Estimates, from a fitted model

Columns: ML-estimated band gap [electron-volts]; ML-estimated average atomic volume [Å³]; ML-estimated melting point [K]; ML-estimated ion-clamped dielectric constant; ML-estimated thermal conductivity κ [W/(m K)]
CsYSiS4 3.8, 26.8, 1400, 4.44, 1.11
H0.926Sr0.074Te 1.4, 22.8, 480, 6.8, 1.24
Cc In2Te2Se 1.2, 33.5, 1000, 7.7, 0.90
Ca0.39Sr1.61ZnWO6 3.6, 12.43, 1900, 4.22, 2.13
Tl1.7Na0.3SnAs2S6 1.8, 25.2, 740, 7.1, 0.66
BaZn2N2O6 (No. 56) 3.5, 14.17, 900, 2.93, 1.40
La3CsZn2O7 4.3, 15.91, 1800, 4.04, 1.55
MgTa1.96Sb0.04O6 4.3, 11.37, 2100, 4.55, 5.9